ML estimates for materials that may not exist:

Calculations on Cu1 F1 Ni1 O3 [P-1, triclinic] with ML-r2SCAN+U yield a formation energy per atom of -0.89 eV per atom. Calculations on GaN covered by a-Lu0.6Ga0.4O1.5 with ML-r2SCAN with hybrid band edges (remark: a learned potential made the glass; this method failed a lab check) yield an electron tunneling barrier of 1.01 eV. Calculations on crystalline Re3Ti on an a-Al2O3 substrate with ML-r²SCAN (remark: a learned potential made the glass) yield an unrelaxed work of adhesion of 2.87 J/m2. Calculations on a Na1 O5 Ta2(023) slab [Cmcm, orthorhombic] with an ML model of the study of adsorption in HSE06+D4 (starting from r2SCAN+rVV10's structures) yield an adsorption energy E_ads of CO calculated using HSE06 with the D4 dispersion correction of -1.20 eV. Calculations on Sb2 Sr2 Te5 [Ima2, orthorhombic] with ML-r2SCAN+rVV10 yield an electron effective mass of 0.200 m₀. Calculations on Ag2CoF6 [P42/mnm] with ML-r²SCAN yield a formation energy per atom of -1.67 eV per atom. With ML-r²SCAN, we obtain for Y8Hf3Sc8Zn10 [I4/mmm] a Drude plasma frequency of 1.90 eV. Calculations on Na3 Se6 U2 Y1 [C2/m, monoclinic] with ML-r2SCAN+rVV10 yield a shear modulus of 28.0 GPa. Calculations on amorphous Sb–N (53 at.% Sb and 47 at.% N, 1.650 g/cc) with ML-r2SCAN+rVV10 (remark: a learned potential made the glass) yield a ΔE_form of 0.28 eV per atom. With ML-r2SCAN+rVV10, we obtain for Ir(001) on TaN-ended Ta2N(−12−11) (ε-Fe2N structure) (remark: this method failed a lab check) a work of separation of 5.68 J/m2. With ML-r²SCAN, we obtain for Mn1 Ni1 Rh2 Ti2 Zn2 [P-4m2, tetragonal] an estimated band gap of 0.00 eV. Calculations on Ba1 Cu2 O2 [I4_1/amd, tetragonal] with ML-HSE yield a high-frequency dielectric constant of 4.69. Calculations on Ir2P on ZnO(000-1) with ML-r²SCAN yield an energy per unit interface area of 1.11 J/m2. With ML-r2SCAN+rVV10, we obtain for Cl2 O1 Y2 [C2/m, monoclinic] an estimated band gap of 0.36 eV. With ML-r2SCAN+rVV10, we obtain for Tl3Au5S4 [P21/c] an α_V/3 at room temperature of 16.7 ppm/°C. Calculations on Ag3 Mg5 Pd5 Sc3 [C2/m, monoclinic] with ML-r²SCAN yield a formation energy per atom of -0.54 eV per atom.